Estimates only: a machine-learned model predicted what each named method would give, and no value below is a calculation or measurement. Some random noise has been added.

For a vacancy with two N and one S on neighbouring lattice sites in silicon (remark: all defects neutral), the estimated HSE06 total vacancy-dopant binding energy is about 7.9 eV.
For the vacancy-dopant cluster TeV in Ge (Fd-3m) after capturing one Li atom in an interstitial position (remark: all defects neutral), estimated HSE06 gives the incremental interstitial binding energy as 1.3 eV.
With estimated HSE06, the neutral binding energy (referenced to the two isolated neutral defects, positive if pairing is favoured) for the nearest-neighbour pair of the Sn-on-Si substitution and interstitial vanadium in silicon is 0.8 eV.
Going by estimated HSE06, the interstitial binding energy (relative to the existing neutral cluster and a distant neutral interstitial, positive if bound) for the defect in germanium made by adding interstitial F to the dopant-decorated vacancy NV should be about 2.40 eV.
Going by estimated HSE06, the neutral binding energy (referenced to the two isolated neutral defects, positive if pairing is favoured) for one Ca atom in place of a host Ge atom and interstitial B side by side in SiGe should be 3.18 eV.
We report the estimated HSE06 total complex binding energy (summed formation energies of the neutral constituents minus that of the neutral cluster) for a vacancy decorated with two N and one P on adjacent substitutional sites in germanium as 5.1 eV.
Note on the Mn interstitial next to the Ca-on-Ge substitution in SiGe, ordered as zinc blende (the real alloy is random): binding energy (drop in energy from two distant neutral defects to one neutral pair) with estimated HSE06 is 2.2 eV.
Density functional theory with estimated HSE06 puts the binding energy (neutral pair relative to its separate neutral parts, positive if bound) for Li at a site normally held by Si and O at an interstitial site side by side in SiGe at 0.74 eV.
For the complex formed when an interstitial B atom joins a vacancy with four Ga on neighbouring lattice sites in germanium, we find the estimated HSE06 sequential binding energy (energy with which the preformed neutral cluster holds one further neutral interstitial) to be 4.7 eV.
In the case of a complex of a single W interstitial and a single Ti atom replacing Ge at nearest-neighbour separation in Ge, the defect binding energy (pair and separate parts all uncharged, positive means bound) from estimated HSE06 is 1.3 eV.
Note that the estimated HSE06 binding energy (energy released when two neutral defects form a neutral pair) for a single F atom replacing Si adjacent to Mg substituting for Si in SiGe is 1.53 eV.
System: interstitial Pd and a single Al interstitial side by side in Si (remark: all defects neutral); functional: estimated HSE06; pair binding energy: 1.1 eV.
We consider the P-on-Si substitution directly beside Pt on the Ge sublattice in SiGe (F-43m), for which the estimated HSE06 binding energy (cost of moving the two defects far apart, all species neutral) is 1.7 eV.
For the nearest-neighbour configuration of Y occupying one Si site and substitutional Al on the Si site in SiGe, ordered as zinc blende (the real alloy is random), we find the estimated HSE06 defect-pair binding energy (all species neutral, positive for attraction) to be 0.4 eV.
Note on a single Ta interstitial directly beside the Zn interstitial in silicon: neutral-pair binding energy (positive when the pair is more stable than its separate neutral parts) with estimated HSE06 is 0.9 eV.
We report the estimated HSE06 defect-pair binding energy for SiGe (F-43m) containing one Bi atom in place of a host Si atom and the Cr-on-Si substitution as nearest neighbours (remark: all defects neutral) as 1.2 eV.
